Surrogate-model predictions

Crystal, Case, Theory, E_bind for (Mn_Hf–Sn_Hf)^{+} formed from Mn_Hf^{+} + Sn_Hf^{0} (energy cost of separating the pair) [eV]
baddeleyite-type HfO2, Sn-Mn pair (SnHf–MnHf), ML-estimated HSE06, 0.11